These calculated values have been blurred a little, so none is exact.

The shift of the VBO and CBO (AlN − GaN) that approximate HSE assigns to the hydrogen interstitial at the interface between AlN and the GaN(0001) substrate (2.85×10¹⁴ cm⁻²) is -0.15 eV.
The approximate HSE number for the shift of the VBO and CBO (In0.25Ga0.75N − GaN) of interfacial Fe occupying Ga or In lattice sites in the In0.25Ga0.75N/GaN(0001) heterostructure (2.85×10¹⁴ cm⁻²) (remark: a nearly equal site gives another shift) is about -0.05 eV.
Checked the approximate r²SCAN change in ΔE_v and ΔE_c (Si0.5Ge0.5 − Ge) for Si0.5Ge0.5 on Ge(001) with a substitutional Pb impurity (Ge or Si site) at the interface (0.78×10¹⁴ cm⁻²) (remark: the alloy is an ordered stand-in) and got 0.00 eV.
Next is interfacial Sb occupying As or P lattice sites in the In0.5Ga0.5P/GaAs(001) heterostructure (1.56×10¹⁴ cm⁻²), where approximate r²SCAN puts the shift of the VBO and CBO (In0.5Ga0.5P − GaAs) at 0.02 eV.
For a system consisting of Pb in place of Ge or Si at the interface of Si0.5Ge0.5 on Si(001) (1.69×10¹⁴ per cm²) (remark: the alloy is an ordered stand-in), the approximate HSE change in ΔE_v and ΔE_c (Si0.5Ge0.5 − Si) is about 0.00 eV.
With approximate r²SCAN, the shift of the VBO and CBO (Al0.25Ga0.75N − GaN) for interfacial Fe occupying Al or Ga lattice sites in the Al0.25Ga0.75N/GaN(0001) heterostructure (2.85×10¹⁴ cm⁻²) is about 0.01 eV.
Entry for the chlorine interstitial at the interface between In0.5Al0.5As and the In0.5Ga0.5As(001) substrate (1.44×10¹⁴ cm⁻²): approximate HSE shift of the VBO and CBO (In0.5Al0.5As − In0.5Ga0.5As) = 0.0 eV.
The approximate HSE result for the shift of the VBO and CBO (In0.5Al0.5As − In0.5Ga0.5As) of O replacing As at the interface between In0.5Al0.5As and the In0.5Ga0.5As(001) substrate (1.44×10¹⁴ cm⁻²) is 0.0 eV.
The approximate r²SCAN change in ΔE_v and ΔE_c (Si0.5Ge0.5 − Si) for Pb in place of Ge or Si at the interface of Si0.5Ge0.5 on Si(001) (0.84×10¹⁴ per cm²) (remark: the alloy is an ordered stand-in) is 0.01 eV.
